Machine-learning estimates for materials that may not exist (not calculations).

Q: What does ML-PBEsol give for Ba3Yb2Ag11Au (P2/c)?
A: The shear modulus is 19.1 GPa.

Q: What does ML-r2SCAN give for monoclinic Sr₂In₂Sn₃ (#12)?
A: The plasma frequency is 3.77 eV.

Q: What does ML-r2SCAN+rVV10 give for tetragonal CaScBi (#139)?
A: The plasma frequency is 2.22 eV.

Q: What does ML-r2SCAN+rVV10 with HSE06 band edges give for a NaCl-type LaBi(100) contact on tetragonal Si₃Ge(112) [diamond structure (110)] (remark: this method failed a lab check)?
A: The electron barrier is 0.44 eV.

Task: estimate the ML-HSE06 result for triclinic Be₂Zn₄Si₅MoN₁₂ (#2).
Answer: estimated band gap 1.94 eV

Q: What does ML-r2SCAN give for 52Al₂O₃·40SiO₂·8Y₂O₃ glass (remark: a learned potential made the glass)?
A: The formation energy is -3.14 eV/atom.

Q: What does ML-r2SCAN+rVV10 give for monolayer GeSe on HfSiS?
A: The unrelaxed work of separation is 0.36 J/m².

Task: estimate the ML-r2SCAN+rVV10 result for the (010) surface of orthorhombic Cs₂ZnSiSe₄ (#70).
Answer: ionization potential 4.58 eV

Task: estimate the ML-r2SCAN+rVV10 result for 32.9Al₂O₃·63GeO₂·4.1B₂O₃ glass (remark: a learned potential made the glass).
Answer: density 3.70 g/cm³

Q: What does ML-r2SCAN give for GdFe3O6 (Pnma)?
A: The mean electron effective mass is 5.0 electron masses.

Task: estimate the ML-r2SCAN+rVV10 with HSE06 band edges result for a tetragonal Ti₅Se₄(100) contact on tetragonal Ba₄Sb₂O(001) (remark: this method failed a lab check).
Answer: electron barrier 0.45 eV

Q: What does ML-r2SCAN with HSE06's shift give for Ag₂₂Te₃₉S₃₉ glass (remark: a learned potential made the glass; this method failed a lab check)?
A: The estimated Tauc gap is 0.48 eV.

Task: estimate the ML-r2SCAN+rVV10 result for monoclinic Li₄Ag₄TeSe₃ (#14) (remark: without LO-TO splitting).
Answer: highest zone-center phonon frequency 346 cm⁻¹

Task: estimate the ML-r2SCAN+rVV10 result for the TiC(100)/ML α-In₂Se₃ (tetrahedral In down) junction.
Answer: unrelaxed work of separation 0.34 J/m²

Q: What does ML-r2SCAN give for the point defect V(Ni)⁰ in tetragonal NiPd₃Ga₄ (#123) (nickel-rich environment)?
A: The formation energy is 0.46 eV.

Q: What does ML-r2SCAN+rVV10 with HSE06 band edges give for the In(001)/ML ZrNCl junction (remark: this method failed a lab check)?
A: The electron barrier is 0.18 eV.

Task: estimate the ML-r2SCAN result for the point defect V(O)⁰ in triclinic Li₃FeRhO₅ (#2) (oxygen-rich environment).
Answer: formation energy 2.67 eV

Q: What does ML-r2SCAN on a learned potential's paths give for platinum diffusion via vacancies in hexagonal K₂PtO₃ (#193) (ion charge: 2, path: the easiest)?
A: The migration barrier is 2.45 eV.

Task: estimate the ML-r2SCAN result for monoclinic BaPdCuGa (#15).
Answer: estimated band gap 0.00 eV

Q: What does ML-r2SCAN give for monoclinic SrLaMgTaO₆ (#4)?
A: The bulk modulus is 153 GPa.

Task: estimate the ML-r2SCAN+rVV10 result for Ge₉As₁₂Sb₂Te₇₇ glass (remark: a learned potential made the glass).
Answer: density 5.52 g/cm³

Task: estimate the ML-r2SCAN+rVV10 result for the (11-1) surface of CsAs2S4 (P-1).
Answer: surface energy 0.26 J/m²

Task: estimate the ML-r2SCAN+rVV10 result for Y2SbO5 (P21).
Answer: mean electron effective mass 1.66 electron masses

Q: What does ML-r2SCAN give for V3WMg4 (P4/mmm)?
A: The plasma frequency is 3.01 eV.